According to ML-r2SCAN meta-GGA, Hf₃W deposited on a-ZrO₂ (remark: a learned potential made the glass) has a work per unit area to separate the interface without relaxation of 4.31 J/m2.

According to ML-r2SCAN meta-GGA, largely disordered Tl₃Ir deposited on a-Al₂O₃ (remark: a learned potential made the glass) has a work per unit area to separate the interface without relaxation of 0.43 J/m2.

At the ML-r2SCAN meta-GGA level, crystalline NbZrN₂ deposited on a-Al₂O₃ (remark: a learned potential made the glass) shows a work per unit area to separate the interface without relaxation of 1.16 J/m2.

According to ML-r2SCAN meta-GGA, MoTi deposited on a-ZrO₂, with 2 O/nm² at the interface (remark: a learned potential made the glass) has a work per unit area to separate the interface without relaxation of 3.88 J/m2.